Output of a DFT surrogate for possibly hypothetical materials (not simulated directly):

Formula	Functional	Remark	Result
ML WSe2 contacted by Ni(111)	ML-r2SCAN+rVV10 with HSE06 band edges	this method failed a lab check	electron barrier 0.83 eV
SrSn0.5Hf0.5O3–PbZrO3 heterointerface (substrate: LaScO3(001))	an ML model of a dielectric-dependent hybrid + SOC	this method failed a lab check	electron barrier from the first layer into the second -1.88 eV